Output of a DFT surrogate for materials that may not exist (not calculations):

crystal; symmetry; method; shear modulus [GPa]
orthorhombic (O2)Pd2F6; No. 64; ML-r2SCAN+rVV10; 22.0
monoclinic TlScBr4; No. 14; ML-r2SCAN+rVV10; 8.1